Machine-learning estimates, not calculations

## orthorhombic NbB(010)/tetragonal MoO2(100) stack
ML-predicted r2SCAN+rVV10 results
work of interfacial separation: 3.31 J m-2

## Pbcn V2C(110) on Pm-3m CoGa(110)
ML-predicted r2SCAN+rVV10 results
work of interfacial separation: 4.29 J m-2